compound & symmetry & method & remark & highest phonon wavenumber at q = 0 (without LO–TO splitting) [cm-1] \\
\hline
Mg5NiB5 & Cmcm & ML-r²SCAN & without LO-TO splitting & 913 \\
monoclinic La$_3$AgO$_5$ & P2$_1$/m, monoclinic & ML-r²SCAN & without LO-TO splitting & 582 \\
monoclinic Rb$_2$KTlCl$_6$ & P2$_1$/c, monoclinic & ML-r2SCAN+rVV10 & without LO-TO splitting & 263 \\
monoclinic YMg$_3$Ta$_2$O$_9$ & Cc, monoclinic & ML-r²SCAN & without LO-TO splitting & 791 \\
cubic VO & Pm-3m, cubic & ML-r²SCAN & without LO-TO splitting & 396 \\
orthorhombic Nb$_3$P$_3$Pd$_2$ & Pnma, orthorhombic & ML-r²SCAN & without LO-TO splitting & 400 \\
Gd2GeWO8 & I-4 & ML-r²SCAN & without LO-TO splitting & 864 \\
tetragonal K$_4$ZrTe$_4$ & P4$_2$/nmc, tetragonal & ML-r2SCAN+rVV10 & without LO-TO splitting & 232 \\
monoclinic BeMn$_2$O$_6$ & C2/m, monoclinic & ML-r2SCAN+rVV10 & without LO-TO splitting & 855 \\
NaIO3 & R3m & ML-r²SCAN & without LO-TO splitting & 784 \\
rhombohedral SrTeSe$_3$ & R3c, rhombohedral & ML-r2SCAN+rVV10 & without LO-TO splitting & 211 \\
triclinic CuV$_3$P$_6$ & P-1, triclinic & ML-r2SCAN+U & without LO-TO splitting & 465 \\